Surrogate-model predictions

antiperovskite K₃OI (110)/rhombohedral ZnSnF₆ (01-12)
functional: ML-predicted r2SCAN+rVV10
work of separation W_sep: 0.54 J/m²

cubic LuMg (100)/tetragonal ZnGa₂Se₄ (100)
functional: ML-predicted r2SCAN+rVV10
remark: this method failed a lab check: work of separation
work of separation W_sep: 2.47 J/m²

TiSi₂ (001) [Fddd]/palmierite-type Ba₃V₂O₈ (0001)
functional: ML-predicted r2SCAN+rVV10
remark: this method failed a lab check: work of separation
work of separation W_sep: 0.67 J/m²

TiAl(101) on NaF(001) (rock salt structure)
functional: ML-predicted r2SCAN+rVV10
remark: this method failed a lab check: a work of adhesion's change between two substrates
work of separation W_sep: 0.47 J/m²

tetragonal LaCuOS (001)/orthorhombic Bi₂TeO₅ (100)
functional: ML-predicted r2SCAN+rVV10
work of separation W_sep: 0.97 J/m²

cubic SrTl (110)/hexagonal BN (0001)
functional: ML-predicted r2SCAN+rVV10
remark: this method failed a lab check: work of separation
work of separation W_sep: 0.37 J/m²

tetragonal CuGaSe₂ (103)/rhombohedral CaPdF₆ (01-12)
functional: ML-predicted r2SCAN+rVV10
work of separation W_sep: 0.8 J/m²

I4/mmm TiGa3(001) on I4/mmm Bi2O2Se(101)
functional: ML-predicted r2SCAN+rVV10
remark: this method failed a lab check: work of separation
work of separation W_sep: 1.64 J/m²

Im-3m Ta(110) on P63/mmc Nd(0001)
functional: ML-predicted r2SCAN+rVV10
work of separation W_sep: 3.01 J/m²

Ag (111) on top of Si-terminated W₅Si₃ (110)
functional: ML-predicted r2SCAN+rVV10
remark: this method has passed no lab check, and failed one on pairs that react
work of separation W_sep: 2.07 J/m²

tetragonal SrMoO₄ (001)/tetragonal Sr₃Ti₂O₇ (001)
functional: ML-predicted r2SCAN+rVV10
work of separation W_sep: 0.82 J/m²

cubic TiC (100)/monoclinic HfS₃ (001)
functional: ML-predicted r2SCAN+rVV10
remark: this method failed a lab check: work of separation
work of separation W_sep: 0.46 J/m²

La (001) on top of MoO₂ (100)
functional: ML-predicted r2SCAN+rVV10
remark: this method has passed no lab check, and failed one on pairs that react
work of separation W_sep: 2.86 J/m²

orthorhombic Ti₆Ge₅ (010)/cubic ScPt (110)
functional: ML-predicted r2SCAN+rVV10
work of separation W_sep: 2.62 J/m²

A15 Cr₃Si (110)/cubic SnF₃ (110)
functional: ML-predicted r2SCAN+rVV10
remark: this method failed a lab check: work of separation
work of separation W_sep: 2.75 J/m²

rhombohedral LaCuO₃ (01-12)/tetragonal Cr₅B₃ (001)
functional: ML-predicted r2SCAN+rVV10
work of separation W_sep: 6.87 J/m²